# Surrogate-model predictions for possibly hypothetical materials (not first-principles results)

ML-r²SCAN predicts that the (102) surface of Sr2Sc2(B2O5)(BO3)2 (P-1) (from the bulk band edges) has an ionization energy of 6.19 eV.

ML-r²SCAN+rVV10 gives the (211) surface plane of K$_8$PtI$_6$ (Pm-3m) a γ$_{surf}$ of 0.28 J/m2.

ML-r²SCAN+rVV10 with HSE06 band edges gives 1L SnSe$_2$ supported on Sb(01-12) (remark: this method failed a lab check) a barrier height Φ$_{Bn}$ of 0.13 eV.

ML-r²SCAN gives Rb$_2$W$_2$O$_3$(O$_2$)$_4$·3H$_2$O (P-1) an incompressibility of 22.6 GPa.

ML-r²SCAN+rVV10 gives Co(0001) on TaSi2(0001) (C40 structure) (remark: this method failed a lab check) a reversible work per unit area to separate the interface into two free surfaces of 4.69 J/m2.

ML-r²SCAN+rVV10 predicts that Si2Te4Se2S3 (Cmmm) (at 300 K) has a lattice contribution to thermal conductivity in the isotopically pure limit of 0.99 W m⁻¹ K⁻¹.

ML-r²SCAN predicts that Ca$_8$Y$_2$Mg$_6$GaCu$_3$ (P2/m) has an incompressibility of 32.0 GPa.

ML-r²SCAN gives BaSmNbAg$_8$S$_9$ (R-3) (remark: without LO-TO splitting) an ω$_{max}$(Γ) of 363 1/cm.